* Ti2SiAs3 in P-4m2: ML-r2SCAN meta-GGA bulk modulus B 125 GPa
* In2 P1 Pd6 in P-62m: ML-r2SCAN meta-GGA bulk modulus B 151 GPa
* Mg6 S8 Sc1 Sr1 in Cm: ML-r2SCAN meta-GGA bulk modulus B 63 GPa
* Al2 La1 Mg9 in I41/amd: ML-r2SCAN meta-GGA bulk modulus B 44.4 GPa